Estimates, from a fitted model

Table. ML-estimated Debye temperature [K].
Rb3Zr2F11 = 240
Ca3Al2Ti3O12 = 720
Y0.92Ta0.08Ni2 = 320
La2SeOTe4 = 190
Ca4Zn5Sn3Sb10 = 220
V2Se = 390
Re0.79Mo0.21 (Im-3m) = 350
MgCdCoSbTe5 = 180
C2RuLa (Amm2, No. 38) = 390
Ga0.12N2.88O = 220
LuAsRu = 290
CuY2NiS5 = 310
SnTe0.97Cl0.03 = 200
Ti6CuNi8 = 360
GdIr2Pb = 200
CaCrFeBi2 = 180
Nb0.93Hf0.07 = 260
BaSiAg2Se4 = 180
Ta5SiB2 = 440
Nb6Pb31 = 100
Mg3Al2Ge3Pb2O14 = 420
CdRu = 290
LaNi2P0.34Ge1.66 = 330
NbIr1.2Y0.8B2 = 390
VMgNi2 = 360
Ho2CuSi3Mo3 = 410
ScCr6As4 = 390
MgCuCo (P213, No. 198) = 350
LuAs2Ru2 = 280
Pt4B = 230
CaSi2La2O7.2Se0.8 = 420
CeIr = 160